Neural-network predictions for known or invented materials (not simulated directly):

[ML-r2SCAN] molybdenum platinum silicide (Mo6PtSi) [Pm-3]: ΔEf = -0.21 eV/atom